Approximate values: calculated results with some random noise added.

Result for the Al_Zr–N_O center in ordered Hf₀.₅Zr₀.₅O₂ (Pc, no. 7, ordered alloy), approximate r2SCAN level, minimum energy found with respect to the nearest pair for charge -2 and defect–defect distance 4.23 Å: about -0.02 eV.
In the case of GaAs/In0.3125Al0.6875As0.25P0.75 on GaAs(001), the conduction-band offset (In₀.₃₁₂₅Al₀.₆₈₇₅As₀.₂₅P₀.₇₅ minus GaAs) from approximate HSE06 + SOC is about 0.11 eV.
With approximate HSE06 + SOC, the valence-band offset (Cd₀.₅Mg₀.₅Te minus MgTe) for the junction between CdMgTe (Cd fraction 0.5) and MgTe, (001) orientation, at the in-plane lattice constant of Cd₀.₁₂₅Mg₀.₈₇₅Te is about 0.31 eV.
Approximate r2SCAN predicts the energy of an interstitial in GaN away from the interface, relative to the main interface site for Cl as an interstitial at the interface of Al0.25Ga0.75N on GaN(0001) (2.85×10¹⁴ per cm²) (remark: a nearly equal site gives another shift) to be 0.1 eV.
Density functional theory with approximate HSE06 puts the transition level ε(2+/+) measured from the VBM for S on Si's site in diamond cubic Si (Fd-3m) at about 0.32 eV.
In approximate r²SCAN (Ansatz, on VASP's structure), the bulk-to-site segregation energy associated with the C_Si defect coordinated to 2 Ge and 2 Si at site 2 in plane 3 of Si₀.₅Ge₀.₅/a-Ti₀.₆₂(Si,Ge)0.38 junction sample 1 is about -0.18 eV.
For monolayer BiOI stacked on monolayer HfS₂, the conduction-band offset (BiOI minus HfS₂) at the approximate r²SCAN+rVV10 with HSE06 band edges level of theory is 0.2 eV.
For the junction between AlGaN (Al fraction 0.8125) and AlN, (0001) orientation, at the in-plane lattice constant of Al₀.₅Ga₀.₅N, approximate HSE06 + SOC gives the conduction-band offset (AlN minus Al₀.₈₁₂₅Ga₀.₁₈₇₅N) as 0.36 eV.
